Surrogate-model predictions

At the ML-estimated r2SCAN level, the -3 state of N interstitial in Ga2O3 [C2/m] (β-phase) shows a long-range migration barrier of 1.49 eV.

At the surrogate r2SCAN level, vacancy-mediated Ge diffusion in MgO [Fm-3m] (rock-salt, on Mg's site, paired with a vacancy of Mg, charge 0) shows a migration energy of 2.46 eV.

According to ML-predicted HSE06, Hf on Ga's site next to Ti on Ga's site in wurtzite GaN [P63mc] (remark: shallow levels aren't counted) has an energy of the +2/+1 transition above the valence band top of 2.32 eV.

According to ML-HSE06, a complex of Ba replacing a Hf atom and Sr on the Hf site in monoclinic HfO2 [P21/c] has a binding energy of the pair in charge state 0 of 1.71 eV.

According to ML-estimated r2SCAN, O on C moving with a neighbouring V_C carrying total charge +1 in C (diamond-cubic) has a diffusion barrier of 6.32 eV.

According to surrogate HSE06, O occupying one P site in the first coordination shell of Sr occupying one Ga site in 3C-GaP has a complex binding energy for total charge -2 of 1 eV.

At the ML-HSE06 level, a nearest-neighbor pair of interstitial C and substitutional Ag on the Zn sublattice in wurtzite ZnO [P63mc] (remark: shallow levels aren't counted) shows a ε(+2/+1) above the valence band maximum of 0.19 eV.

At the surrogate HSE06 level, Ti on Y's site next to a vacancy of O in cubic Y2O3 (remark: shallow levels aren't counted) shows a ε(+1/0) referenced to the valence band edge of 4.33 eV.

At the ML-estimated HSE06 level, a nearest-neighbor pair of interstitial Ni and N replacing a Ge atom in germanium (remark: shallow levels aren't counted) shows a +1/-1 level relative to the VBM of 0.15 eV.

At the surrogate HSE06 level, the Ag_Zr-Te_O pair in zircon (ZrSiO4) shows an energy released by the reaction Ag_Zr(-2) + Te_O(+1) → Ag_Zr–Te_O(-1) of 2.8 eV.

According to ML-predicted HSE06, the F_Se-Be_i complex in zinc-blende ZnSe has a binding energy (attraction positive) for F_Se(-1) + Be_i(0) → F_Se–Be_i(-1) of 1.24 eV.

At the ML-HSE06 level, vacancy-assisted C on O sites (with V_O) in charge state +2 in SnO (tetragonal) shows an activation energy for migration of 1.44 eV.

At the estimated HSE06 level, the Sb_W-Se_S complex in 2H-WS2 [P63/mmc] shows a fixed-charge binding energy for Sb_W(-1) + Se_S(0) → Sb_W–Se_S(-1) of -0.11 eV.

At the ML-estimated HSE06 level, F on P's site next to F on P's site in zinc-blende InP (remark: shallow levels aren't counted) shows a +4/+2 thermodynamic level (from VBM) of 0.13 eV.

According to ML-estimated r2SCAN, Ga migration by the interstitial mechanism in ZnS [F-43m] (zinc-blende, charge +1) has a kinetic barrier to long-range diffusion of 0.95 eV.

According to estimated HSE06, the B_C-K_Si complex in 3C-SiC (remark: shallow levels aren't counted) has a +2/+1 level relative to the VBM of 0.43 eV.

According to ML-predicted HSE06, a chromium interstitial paired with a H_i interstitial in silicon (remark: shallow levels aren't counted) has a transition level above valence band (+1/0) of 0.24 eV.

At the ML-HSE06 level, interstitial H as a nearest neighbour of a single Li interstitial in zinc-blende GaAs [F-43m] shows a Fermi-level-dependent binding energy at mid-gap of 0.34 eV.

According to ML-estimated HSE06, an oxygen interstitial beside a lithium interstitial in anatase (TiO2) has an association energy for Li_i(+1) + O_i(0) → Li_i–O_i(+1) of 0.14 eV.

According to ML-predicted HSE06 hybrid DFT, a pair made of a vanadium interstitial defect and an As-on-N substitution in AlN (remark: shallow levels aren't counted) has a transition level above valence band (+3/+2) of 1.71 eV.

At the ML-estimated HSE06 level, scandium in place of one germanium atom next to an extra, interstitial copper atom in SiGe, ordered as zinc blende (the real alloy is random) shows a E_B (neutral) of 1.75 eV.

According to surrogate HSE06, one Se atom in place of a host N atom with a single Sb atom replacing B as its nearest neighbour in bulk hexagonal BN (remark: shallow levels aren't counted) has a +3/+1 thermodynamic level (from VBM) of 1.19 eV.

According to ML-predicted HSE06, the Nb_Al substitutional defect with the Nb_Al substitutional defect as its nearest neighbour in θ-Al2O3 has a binding energy (positive if they attract) (Nb_Al(0) + Nb_Al(0) → Nb_Al–Nb_Al(0)) of 0.76 eV.

At the estimated HSE06 level, an extra, interstitial N atom beside Ge substituting for Zr in monoclinic ZrO2 [P21/c] (remark: shallow levels aren't counted) shows a charge transition level (-1/-2) below the conduction band minimum of 1.59 eV.

According to ML-estimated HSE06, Mg on the In sublattice and W substituting for Ga on neighbouring sites in InGaZnO4 [P2/m] (an ordered alloy) has a binding energy for Mg_In(-1) + W_Ga(+2) → Mg_In–W_Ga(+1) of 0.65 eV.

According to ML-predicted HSE06, a Be atom at an interstitial site beside I on the As site in CuAu-I ordered InGaAs2 [P-4m2] (an ordered alloy) has a binding energy (positive if they attract) (I_As(+2) + Be_i(+2) + e⁻ → I_As–Be_i(+3)) of -0.99 eV.

According to surrogate r2SCAN, Bi atom at an interstitial site, q = +1 in ZnTe (zinc-blende) has a rate-limiting migration barrier of 0.86 eV.

At the ML-estimated HSE06 level, the Ga_Si-Zr_Hf pair in HfSiO4 [I41/amd] (remark: shallow levels aren't counted) shows a transition level above valence band (+1/0) of 0.28 eV.

At the estimated HSE06 level, I at a site normally held by F and O occupying one F site on neighbouring sites in fluorite CaF2 shows a fixed-charge binding energy (q = +4) of 0.54 eV.

At the estimated HSE06 level, the O_i defect as a nearest neighbour of one N atom in an interstitial position in zinc-blende CdTe [F-43m] shows a binding energy of the -1 complex of 0.37 eV.

According to ML-predicted HSE06, Ge occupying one Zr site immediately neighbouring the K-on-Hf substitution in HfZrO4 [Pc] (an ordered alloy) has a Fermi-level-dependent binding energy at the conduction band's bottom of -0.41 eV.

At the estimated r2SCAN level, mobile interstitial Fe [0] in GeO2 (α-quartz) shows a kinetic barrier to long-range diffusion of 0.39 eV.